# Learned estimates of DFT results

[ML-r2SCAN+rVV10] KGe(C2O4)F (#13): estimated smallest direct gap including spin–orbit coupling (SOC) = 3.26 eV